AsO4Ru is known to have a room-temperature ML-estimated formation energy of -1.27 eV/atom.
Exercise 4. Use the fact that the ML-estimated thermal conductivity λ of BiNaOS (P4/nmm) is 0.72 W/m·K.
Parameter used for Cu1.64Ag0.36ZnSnSe4 — ML-estimated band gap: 1.0 electron volts
LuSi12 shows an ML-estimated highest zone-center phonon frequency of around 483 cm^-1.
Keep in mind that the ML-estimated coefficient of linear thermal expansion of SrMnO2 is 11 10⁻⁶/K.
We take the ML-estimated highest Γ-point phonon frequency of B2Li2 to be 922 cm-1.
Ru0.1Ir0.9 has an ML-estimated volume modulus that is 353 gigapascals.
Parameter used for C6H4Cl5V2Te4 (R-3) — ML-estimated lattice constant a: 11.39 Å
Ag5ClNd10O3 has an ML-estimated volume per atom that is 22.1 Å³ per atom.
material=Pt0.15Ir0.85P3, property=ML-estimated bandgap, value=0.9 electronvolts
The ML-estimated elastic stiffness constant C12 of EuF3Li equals 51 GPa.
In Ca8Cu12Mg7O39Sr8 [I4/mmm], ML-estimated lattice parameter a is 3.009 ångströms.